ML estimates for real and hypothetical materials (not simulated directly)

Q: What does ML-r2SCAN with HSE06's shift give for amorphous Sb39As27S12Te22 (remark: a learned potential made the glass; this method failed a lab check)?
A: The predicted optical band gap (Tauc) is 0.52 eV.

Task: estimate the ML-r2SCAN with HSE06's shift result for a-Ge19Si14Te48Se19 (at.%) (remark: a learned potential made the glass; this method failed a lab check).
Answer: predicted optical band gap (Tauc) 0.84 eV

Task: estimate the ML-r2SCAN with HSE06's shift result for a-Sb32Te61Se7 (at.%) (remark: a learned potential made the glass; this method failed a lab check).
Answer: predicted optical band gap (Tauc) 0.62 eV

Q: What does ML-r2SCAN with HSE06's shift give for amorphous Al55N28Ba17 oxide (remark: a learned potential made the glass; this method failed a lab check)?
A: The predicted optical band gap (Tauc) is 4.70 eV.

Task: estimate the ML-r2SCAN with HSE06's shift result for a-(Nb2O5)0.302(Y2O3)0.248(TiO2)0.279(BaO)0.171 (remark: a learned potential made the glass; this method failed a lab check).
Answer: predicted optical band gap (Tauc) 4.45 eV

Task: estimate the ML-r2SCAN with HSE06's shift result for a-(CaO)0.571(Y2O3)0.264(B2O3)0.164 (remark: a learned potential made the glass; this method failed a lab check).
Answer: predicted optical band gap (Tauc) 5.44 eV

Q: What does ML-r2SCAN with HSE06's shift give for a-HfO2–PbO–SiO2 (77 mol% HfO2, 17 mol% PbO, 6 mol% SiO2) (remark: a learned potential made the glass; this method failed a lab check)?
A: The predicted optical band gap (Tauc) is 4.26 eV.

Task: estimate the ML-r2SCAN with HSE06's shift result for amorphous Zn51As4Se45 (remark: a learned potential made the glass; this method failed a lab check).
Answer: predicted optical band gap (Tauc) 1.93 eV

Task: estimate the ML-r2SCAN with HSE06's shift result for amorphous Ta58Y33Bi9 oxide (remark: a learned potential made the glass; this method failed a lab check).
Answer: predicted optical band gap (Tauc) 4.61 eV

Q: What does ML-r2SCAN with HSE06's shift give for a-Sb11S89 (at.%) (remark: a learned potential made the glass; this method failed a lab check)?
A: The predicted optical band gap (Tauc) is 2.09 eV.

Q: What does ML-r2SCAN with HSE06's shift give for a-(Y2O3)0.392(BaO)0.369(Lu2O3)0.146(SrO)0.092 (remark: a learned potential made the glass; this method failed a lab check)?
A: The predicted optical band gap (Tauc) is 4.66 eV.

Q: What does ML-r2SCAN with HSE06's shift give for Sn60Ag14Ge10Sb16 metallic glass (at.%) (remark: a learned potential made the glass; this method failed a lab check)?
A: The predicted optical band gap (Tauc) is 0.32 eV.